Surrogate-model predictions

## NbRu(111)/Pd<sub>4</sub>Se(001) interface
ML-predicted r2SCAN+rVV10 results
work of separation (WoS): 4.81 J m⁻²

## cubic Tl2PtCl6(111) with a cubic Ir(111) overlayer
ML-predicted r2SCAN+rVV10 results
remark: this method failed a lab check: work of separation
work of separation (WoS): 1.02 J m⁻²

## Co(0001)/TaC(110) interface
ML-predicted r2SCAN+rVV10 results
remark: this method has passed no lab check, and failed one on pairs that react
interfacial cleavage energy: 4.5 J m⁻²

## P-62m TaN(10-10) on P-6m2 ZrTe(10-11)
ML-predicted r2SCAN+rVV10 results
work of separation (WoS): 4.29 J m⁻²

## ThGe(100)/Os(0001) interface
ML-predicted r2SCAN+rVV10 results
work of separation (WoS): 3.63 J m⁻²

## Cmcm V2B3(010) on I-4 ZnIn2Te4(100)
ML-predicted r2SCAN+rVV10 results
remark: this method failed a lab check: work of separation
work of separation (WoS): 1.74 J m⁻²

## Pb<sub>3</sub>O<sub>4</sub>(110)/SrGd<sub>2</sub>O<sub>4</sub>(100) interface
ML-predicted r2SCAN+rVV10 results
work of separation (WoS): 1.06 J m⁻²

## NbB(111)/Hf<sub>3</sub>Te<sub>2</sub>(001) interface
ML-predicted r2SCAN+rVV10 results
work of separation (WoS): 1.12 J m⁻²

## W<sub>2</sub>C(101)/Lu(0001) interface
ML-predicted r2SCAN+rVV10 results
work of separation (WoS): 4.56 J m⁻²

## LiTl(110)/Au(111) interface
ML-predicted r2SCAN+rVV10 results
work of separation (WoS): 1.9 J m⁻²

## MoSi<sub>2</sub>(001)/NaHF<sub>2</sub>(11-20) interface
ML-predicted r2SCAN+rVV10 results
remark: this method failed a lab check: work of separation
work of separation (WoS): 0.68 J m⁻²

## P63/mmc Tl(10-10) on Fm-3m Ac(100)
ML-predicted r2SCAN+rVV10 results
work of separation (WoS): 1.48 J m⁻²

## Fm-3m Ni(111) on P21/c Co2Al9(001)
ML-predicted r2SCAN+rVV10 results
work of separation (WoS): 4.12 J m⁻²

## Fm-3m LaMg3(110) on Im-3m W(100)
ML-predicted r2SCAN+rVV10 results
work of separation (WoS): 3.29 J m⁻²

## Y(0001)/rock salt-type TaN(110) interface
ML-predicted r2SCAN+rVV10 results
remark: this method has passed no lab check, and failed one on pairs that react
interfacial cleavage energy: 3.92 J m⁻²

## CoB(001)/Mo<sub>2</sub>C(010) interface
ML-predicted r2SCAN+rVV10 results
work of separation (WoS): 4.88 J m⁻²